Crystal  Symmetry  Theory  Result
MgGaAlSnN4  P-421c  ML-r2SCAN  hole mass 1.33 m_e
Ag4SnSe5  P1  ML-r²SCAN+rVV10  hole mass 1.09 m_e
PaCl5 (protactinium chloride)  P21/c  ML-r²SCAN+rVV10  hole mass 4.6 m_e
In4Si11Te12Se2  R3m  ML-r²SCAN+rVV10  hole mass 0.39 m_e
SrGa2·2H2O  C2/m  ML-r²SCAN+rVV10  hole mass 1.32 m_e
Zr7Nb14InI2Cl42  P1  ML-r²SCAN+rVV10  hole mass 9.1 m_e
ZnMn2Fe2(PO4)4  Pm  ML-r²SCAN+U  hole mass 5.4 m_e
β-Zn3As2O6  -  ML-r2SCAN  hole mass 4.9 m_e
Mg4Be2Cd3Te9  Pnma  ML-r²SCAN+rVV10, averaged at 300 K  mean hole mass 0.89 mₑ
CrSbBr6  C2  ML-r²SCAN+U+rVV10  hole mass 2.34 m_e
RbTlSiTe2S  C2/m  ML-r²SCAN+rVV10  hole mass 0.91 m_e
Ca3ZnON2  P4/mmm  ML-r2SCAN  hole mass 0.88 m_e
Cs4UInFeBr11  Imm2  ML-r²SCAN+U  hole mass 2.73 m_e
Sr3FeWO7 (strontium iron tungsten oxide)  I4mm  ML-r²SCAN+U  hole mass 1.95 m_e
Ac2ScCoO6  R-3  ML-r²SCAN+U  hole mass 4.4 m_e
ZnAs2H4F16  P-1  ML-r²SCAN+rVV10  hole mass 16.2 m_e
Ba3GeS4  Pmn21  ML-r²SCAN+rVV10  hole mass 1.39 m_e
Sn2VO4  P42/mbc  ML-r²SCAN+U  hole mass 3.4 m_e
KNaNp2SnPtO12  P-1  ML-r2SCAN  hole mass 4.3 m_e
Ca2BrClF2  P4mm  ML-r²SCAN, averaged at 300 K, over all directions  mean hole mass 2.20 mₑ
Mn2ZrS6 (manganese zirconium sulfide)  C2/m  ML-r²SCAN+rVV10  hole mass 0.85 m_e
Mn3TiP6Te2O24  R3  ML-r²SCAN+U  hole mass 20.7 m_e
CsHf2Br9  P2/c  ML-r²SCAN+rVV10  hole mass 3.3 m_e
BaZnHfO4 (barium zinc hafnium oxide)  Cmcm  an ML model of a calculation of effective masses (r²SCAN on HSE06's structure, without spin-orbit coupling)  mean hole mass 1.56 mₑ